Estimates for ideal, clean interfaces

We ran ML-predicted r2SCAN+rVV10 on the tetragonal Ti4O5 (100)/hexagonal PdTe (10-11) interface and found that its work per unit area to separate the interface into two free surfaces is 2.18 J/m2.

We ran ML-predicted r2SCAN+rVV10 on the delafossite PtCoO2 (0001)/δ-Ni2Si (100) interface and found that its work per unit area to separate the interface into two free surfaces is 5.33 J/m2.

When the hexagonal ZrB2 (10-11)/cubic SiC2N4 (100) interface is calculated with ML-predicted r2SCAN+rVV10 (remark: this method failed a lab check: work of separation), the work per unit area to separate the interface into two free surfaces is 1.95 J/m2.

We ran ML-predicted r2SCAN+rVV10 on Fm-3m LaSb(100) on P4/mmm TaRu(101) and found that its work per unit area to separate the interface into two free surfaces is 2.3 J/m2.

When the cubic PdCu3 (100)/bcc Nb (110) interface is calculated with ML-predicted r2SCAN+rVV10, the work per unit area to separate the interface into two free surfaces is 4.02 J/m2.

We ran ML-predicted r2SCAN+rVV10 on the orthorhombic PtGe2 (110)/cubic ScB12 (110) interface and found that its work per unit area to separate the interface into two free surfaces is 2.61 J/m2.

We ran ML-predicted r2SCAN+rVV10 on the tetragonal WB (001)/rhombohedral AgScO2 (01-12) interface (remark: this method failed a lab check: work of separation) and found that its work per unit area to separate the interface into two free surfaces is 1.89 J/m2.

We ran ML-predicted r2SCAN+rVV10 on P6/mmm AlB2(0001) on Fd-3m TiW(111) [bcc (111)] and found that its work per unit area to separate the interface into two free surfaces is 4.38 J/m2.